Al₄CuB₂O₁₀ [P2₁/c], at 300 K
functional: ML-r²SCAN+U
lattice thermal conductivity at a grain size of 100 nm: 6.1 W m-1 K-1

Sc₃Y₄S₈ [C2/m]
functional: ML-r2SCAN
mean sound velocity v_m: 4.17 km/s

nickel diantimonide [Pa-3], neutral antimony vacancy (VSb), Sb-rich
functional: ML-r2SCAN
unrelaxed defect formation energy: 2.17 eV

Cu₄Lu₃P₄ [C2/m]
functional: ML-r2SCAN
absorption cross section per unit volume of a small sphere in water from 700 to 1350 nm: 5.17 μm²/μm³

Zn₂La₃Si₃ [Cmcm]
functional: ML-r2SCAN
imaginary part of the interband dielectric function at 1.25 eV: 20.0

NiSrB₂O₅ [P2₁/c]
functional: ML-r2SCAN
refractive index (RI): 1.79

Hf₂Zn₃O₇ [P-42₁m]
functional: ML-r2SCAN
cohesive energy of the solid: 5.76 eV/atom

La₃H₁₀CdCl₂O₂S [Pna2₁]
functional: ML-r²SCAN+rVV10
band-gap shift per unit pressure: 1 meV/GPa

InHf₂N [R-3m]
functional: ML-r2SCAN
ħω_p (max): 4.61 eV

Th2CdP2O2 [P-4m2]
functional: ML-PBEsol+U
maximum polar-mode LO frequency ω_LO: 554 1/cm

lithium dihydrogen arsenate [Pna2₁]
functional: ML-r2SCAN
lattice contribution to the static dielectric constant: 2.59

NiLi₂B₂ [P4/mbm]
functional: ML-r2SCAN
spin polarization ratio at the Fermi energy (absolute value): 1.2 %

GaSc₂SbO₆ [C2/m]
functional: ML-r²SCAN+U
m*_DOS,h: 4.2 m₀

Sr3CaMg4Cu8 [Pnma]
functional: ML-r2SCAN
absorption cross section per unit volume of a small sphere in water from 700 to 1350 nm: 3.61 μm²/μm³

Fm-3m NbN(100) on Pm-3m Fe4N(111)
functional: ML-r²SCAN+rVV10
contact potential difference (CPD): -1.82 eV

BaIr₂ [Pmma]
functional: ML-r2SCAN
reflectance at 633 nm: 50.3 %